Machine-learning estimates for possibly hypothetical materials (not first-principles results).

a Ru(0001) contact to single-layer α-In2Se3 (octahedral In down) was studied in ML-r²SCAN+rVV10, where its work of adhesion W_adh for rigid separation equals 2.13 J m⁻². a NiTe2 contact to single-layer h-BN was studied in ML-r²SCAN+rVV10, where its work of adhesion W_adh for rigid separation equals 0.25 J m⁻². a Cu(100) contact to single-layer MoSi2N4 was studied in ML-r²SCAN+rVV10, where its work of adhesion W_adh for rigid separation equals 0.50 J m⁻². Within ML-r²SCAN+rVV10, a Ta(110) contact to single-layer BiOI is found to have a work of adhesion W_adh for rigid separation of 0.82 J m⁻². Within ML-r²SCAN+rVV10, a TaN(110) contact to single-layer PtS2 is found to have a work of adhesion W_adh for rigid separation of 4.00 J m⁻². a TiSe2 contact to single-layer PtTe2 was studied in ML-r²SCAN+rVV10, where its work of adhesion W_adh for rigid separation equals 0.30 J m⁻². Within ML-r²SCAN+rVV10, a CuZn(110) contact to single-layer WSe2 is found to have a work of adhesion W_adh for rigid separation of 0.56 J m⁻². an Y(0001) contact to single-layer WSSe (S side down) was studied in ML-r²SCAN+rVV10, where its work of adhesion W_adh for rigid separation equals 2.24 J m⁻². Within ML-r²SCAN+rVV10, a Nb(110) contact to single-layer PbI2 is found to have a work of adhesion W_adh for rigid separation of 2.29 J m⁻². an Ir(100) contact to single-layer PbI2 was studied in ML-r²SCAN+rVV10, where its work of adhesion W_adh for rigid separation equals 1.65 J m⁻². Within ML-r²SCAN+rVV10, a Sb(01-12) contact to single-layer GaSe is found to have a work of adhesion W_adh for rigid separation of 0.29 J m⁻². Within ML-r²SCAN+rVV10, an AuIn2(111) contact to single-layer PtS2 is found to have a work of adhesion W_adh for rigid separation of 0.61 J m⁻². monolayer ZrS3 on Au(111) was studied in ML-r²SCAN+rVV10, where its work of adhesion W_adh for rigid separation equals 0.53 J m⁻². Within ML-r²SCAN+rVV10, a Ru(11-20) contact to single-layer PbI2 is found to have a work of adhesion W_adh for rigid separation of 1.76 J m⁻². monolayer SnS on Rh(111) was studied in ML-r²SCAN+rVV10, where its work of adhesion W_adh for rigid separation equals 2.05 J m⁻². an Ir(111) contact to single-layer α-In2Se3 (octahedral In down) was studied in ML-r²SCAN+rVV10, where its work of adhesion W_adh for rigid separation equals 1.65 J m⁻². Within ML-r²SCAN+rVV10, a Co(10-10) contact to single-layer phosphorene is found to have a work of adhesion W_adh for rigid separation of 3.82 J m⁻². Within ML-r²SCAN+rVV10, monolayer ZrSe2 on In(101) is found to have a work of adhesion W_adh for rigid separation of 0.55 J m⁻². Within ML-r²SCAN+rVV10, monolayer Bi2Te3 on Sn(100) is found to have a work of adhesion W_adh for rigid separation of 0.40 J m⁻². Within ML-r²SCAN+rVV10, an Ir(110) contact to single-layer SnS is found to have a work of adhesion W_adh for rigid separation of 3.60 J m⁻². monolayer WSSe (S side down) on Ti3C2Cl2 was studied in ML-r²SCAN+rVV10, where its work of adhesion W_adh for rigid separation equals 0.29 J m⁻². Within ML-r²SCAN+rVV10, monolayer MoSSe (S side down) on NbSe2 is found to have a work of adhesion W_adh for rigid separation of 0.31 J m⁻². Within ML-r²SCAN+rVV10, monolayer α-In2Se3 (tetrahedral In down) on TaSe2 is found to have a work of adhesion W_adh for rigid separation of 0.24 J m⁻². Within ML-r²SCAN+rVV10, a Rh(111) contact to single-layer HfS2 is found to have a work of adhesion W_adh for rigid separation of 1.64 J m⁻².